Calculated results with some random noise added

GaAs [F-43m], S migration by the interstitial mechanism, zinc-blende, charge 0 by approximate HSE06 → kinetic barrier to long-range diffusion (in all three dimensions) 0.89 eV